Surrogate-model predictions

Compound, Theory, Remark, Work of separation [J/m2]
hexagonal LiPd(0001)/trigonal Pd3P2S8(0001) interface, ML-estimated r2SCAN+rVV10, this method failed a lab check: work of separation, 0.95
tetragonal Cu2HgGeS4(001)/tetragonal AlInP2(100) [zincblende (110)] interface, ML-estimated r2SCAN+rVV10, -, 0.62
tetragonal NbAs(103)/cubic ScAl3(110) interface, ML-estimated r2SCAN+rVV10, -, 2.19
cubic Rb2SnCl6(111)/trigonal CaI2(0001) interface, ML-estimated r2SCAN+rVV10, -, 0.18
cubic ScB12(111)/rhombohedral Ga2O3(0001) interface, ML-estimated r2SCAN+rVV10, this method failed a lab check: work of separation, 2.05
tetragonal W5Si3(100)/tetragonal Nb5Se4(100) interface, ML-estimated r2SCAN+rVV10, -, 1.89
cubic CdSe(100)/tetragonal Ba2ZrO4(001) interface, ML-estimated r2SCAN+rVV10, -, 0.87
P63/mmc Ti2AlN(0001) on P63/mmc AuSn(0001), ML-estimated r2SCAN+rVV10, -, 3.66
trigonal Li2CeN2(0001)/cubic SiC2N4(111) interface, ML-estimated r2SCAN+rVV10, -, 1.47
orthorhombic YSi(010)/cubic MgPd(111) interface, ML-estimated r2SCAN+rVV10, -, 2.72
P63/mcm Zr5Si3(10-10) on Pm-3m TbMg(100), ML-estimated r2SCAN+rVV10, -, 2.79
fcc Ag(111)/cubic Ni3Ge(110) interface, ML-estimated r2SCAN+rVV10, -, 3.03